Approximate values: calculated results with some random noise added.

The approximate r2SCAN value of the binding energy (positive if they attract) (B_Ga(0) + F_N(+2) → B_Ga–F_N(+2)) for the F–B complex (F_N–B_Ga) in hexagonal gallium mononitride is 1.37 eV.
Within the approximate r2SCAN approximation, the vacancy formation energy for diffusion of the Cr_Mo-V_Mo complex in bcc molybdenum takes the value 3.0 eV.
This section concerns Si_i diffusion in bulk 2H-tungsten(IV) sulfide (neutral charge state), whose migration barrier (within the (0 0 1) plane) in approximate HSE06 is about 0.61 eV.
The approximate r2SCAN data give the transition level above valence band (+1/0) for the W–F complex (W_Hf–F_O) in hafnium zirconate (HfZrO4) (No. 7, ordered mixed crystal) as 3.1 eV.
According to approximate HSE06, the segregation energy (from the interior of In0.5Al0.5P) for the In0.5Al0.5P/In0.5Ga0.5P(001) heterojunction with an interfacial F interstitial (1.55×10¹⁴ cm⁻²) equals -0.06 eV.
Modelling the vacancy–N complex (V_O–N_O) in rhombohedral lanthanum aluminium oxide with approximate r2SCAN, one finds that the lowest energy found relative to the nearest pair (charge +1, 3.57 Å apart) is 0.1 eV.
In approximate PBE0, the transition level above valence band (0/-1) associated with F on O's site next to a vacancy of O in cubic Y2O3 (Ia-3) (remark: F_O–v_O(-1) has rearranged away from the named sites) is 5.77 eV.
Method: approximate HSE06; property: metastable transition level below conduction band (0/-1); structure: the Na–Mg complex (Na_Cu–Mg_Cu) in cuprite red copper oxide (remark: the host may rearrange around Mg_Cu–Na_Cu(0); the host may rearrange around Mg_Cu–Na_Cu(-1)); value: 1.1 eV.
The entry for the vacancy–F complex (V_O–F_O) in α-aluminum(III) oxide records the approximate PBE0 transition level above valence band (+1/0) as 6.66 eV.
Density functional theory with approximate r2SCAN puts the vacancy formation energy for diffusion of the Zn_Ti-V_Ti complex in hcp titanium at 2.6 eV.
With the approximate HSE06 functional, the top of the highest hop in which the guest moves for diffusion of the Mg_Ti-V_Ti complex in anatase titanium(IV) oxide (6- charge state) (remark: The guest and the vacancy have formal charges of one sign, so they may repel, and be kept together only by the definition) works out to 2.2 eV.
Question: For diffusion of the As_Te-V_Te complex in zinc-blende ZnTe (1+ charge state), what is the top of the highest hop in which the guest moves in approximate r2SCAN? Answer: 2.38 eV.
Modelling the AlAs/GaAs(001) heterojunction with an interfacial Se_As defect (1.56×10¹⁴ cm⁻²) with approximate HSE06, one finds that the segregation energy (from the interior of GaAs) is about -0.1 eV.
